Estimated by a model fitted to DFT

Calculations on Zr on Sr's site next to interstitial O in tetragonal SrTiO3 (space group I4/mcm) with ML-predicted HSE06 yield a binding energy of the neutral pair of 2.68 eV.

Calculations on the Ag_Ga-Mn_i complex in InGaZnO4 (space group P2/m) (an ordered alloy) with estimated HSE06 yield a binding energy (positive if they attract) (Ag_Ga(-2) + Mn_i(+2) → Ag_Ga–Mn_i(0)) of 2.24 eV.

With surrogate r2SCAN, we obtain for Co_int(-1) in polar orthorhombic HfO2 a rate-limiting migration barrier of 1.09 eV.

With ML-HSE06, we obtain for the 1NN complex of an extra N atom between lattice sites with F at a site normally held by N in wurtzite GaN (remark: shallow levels aren't counted) a transition level above valence band (+1/-1) of 3.08 eV.

Calculations on a nearest-neighbor pair of a C interstitial and C on the O site in quartz-type GeO2 with ML-predicted HSE06 yield a stabilization energy of the pair in C_O(-1) + C_i(0) → C_O–C_i(-1) of 3.07 eV.

With ML-HSE06, we obtain for the Fe_Zn-Si_Zn pair in wurtzite ZnO (space group P63mc) a binding energy (positive if they attract) (Fermi level at mid-gap) of -0.45 eV.

Calculations on a C_Ti substitution next to a S atom occupying an O site in rutile TiO2 with ML-estimated HSE06 yield a binding energy (positive if they attract) (C_Ti(0) + S_O(+2) → C_Ti–S_O(+2)) of 1.81 eV.

Calculations on N occupying one C site and substitutional Cl on the C site side by side in 4H-SiC (space group P63mc) with ML-predicted HSE06 yield a stabilization energy of the pair in Cl_C(0) + N_C(+1) → Cl_C–N_C(+1) of 0.28 eV.

With ML-predicted r2SCAN, we obtain for Br_i carrying total charge -1 in GaP (space group F-43m) (zinc-blende) a migration barrier of 0.92 eV.

With estimated HSE06, we obtain for Fe on Ga's site next to Si on O's site in monoclinic Ga2O3 (remark: shallow levels aren't counted) a E_C − ε(+6/+5) of 3.82 eV.

With surrogate HSE06, we obtain for the first-neighbour pair formed by the Co_i defect and a vacancy left by a missing Zn atom in zinc-blende ZnS (space group F-43m) (remark: shallow levels aren't counted) a transition level below conduction band (+2/+1) of 3.17 eV.

Calculations on a complex of a single P atom replacing O and an extra Li atom between lattice sites at nearest-neighbour separation in α-quartz SiO2 with ML-estimated HSE06 yield a complex binding energy for total charge +2 of -0.95 eV.

With estimated HSE06, we obtain for a complex of one La atom in place of a host Si atom and Al on the Hf sublattice at nearest-neighbour separation in hafnon, HfSiO4 a binding energy (attraction positive) for Al_Hf(0) + La_Si(+2) → Al_Hf–La_Si(+2) of 1.59 eV.

Calculations on a hafnium atom occupying an indium site paired with interstitial copper in bixbyite In2O3 (space group Ia-3) with surrogate HSE06 (remark: shallow levels aren't counted) yield a ε(+3/+2) − E_V of 1.02 eV.

With ML-estimated HSE06, we obtain for interstitial Ni atoms in charge state +1 in tetragonal ZrO2 a diffusion barrier of 1.71 eV.

Calculations on a complex of gallium in place of one boron atom and a vacant boron site in cubic BN with estimated HSE06 yield a complex binding energy for total charge +1 of 0.48 eV.

Calculations on the Fe_La-V_La complex in hexagonal La2O3 (space group P-3m1) with surrogate HSE06 yield a charge-neutral pair binding energy of 0.62 eV.

With surrogate r2SCAN, we obtain for Mo_Al with a neighbouring V_Al [-2] in wurtzite AlN a hopping barrier for long-range diffusion of 2.91 eV.

With estimated HSE06, we obtain for the Te_N substitutional defect in the first coordination shell of substitutional Mg on the Si site in orthorhombic Si2N2O a binding energy (positive if they attract) (between neutral defects) of 6.42 eV.

With ML-estimated HSE06, we obtain for C replacing a Si atom paired with S at a Ge site in SiGe, ordered as zinc blende (the real alloy is random) an equilibrium binding energy at the conduction band's bottom of 0.83 eV.

Calculations on C-site Ga with an adjacent C vacancy in charge state +1 in diamond with ML-r2SCAN yield a migration barrier of 9.26 eV.

With ML-r2SCAN, we obtain for the +5 state of mobile interstitial P in wurtzite BeO a rate-limiting migration barrier of 3.15 eV.

With ML-HSE06, we obtain for Te occupying one As site paired with the Hf_Al substitutional defect at nearest-neighbour distance in cubic AlAs (remark: shallow levels aren't counted) a location of ε(+1/0) above the valence band edge of 1.93 eV.

With ML-predicted HSE06, we obtain for a nearest-neighbor pair of interstitial Be and Te replacing an O atom in cubic Y2O3 (remark: shallow levels aren't counted) a transition level above valence band (0/-1) of 5.41 eV.